AgS5SeTl (space group C2/m, no. 12) | ML-r2SCAN | me* 0.62 m₀